Surrogate-model predictions for real and hypothetical materials

Within ML-r²SCAN, Ho2Pd3CuGe4 (P-4m2) is found to have an elastic constant (C33) of 162 GPa.

SrHf5Zn2 (Immm) was studied in ML-r²SCAN, where its reflectance (450 nm) equals 52.9 %.

The (01-11) facet of trigonal MgRuS2 (P-3m1, no. 164) (from the bulk band edges) was studied in ML-HSE, where its electron affinity equals 3.15 eV.

Within ML-r2SCAN+rVV10 shifted to the HSE06 gap, monoclinic C16H14Ag4I5Zn (Pc, no. 7) is found to have an estimated onset above band gap of 0.167 eV.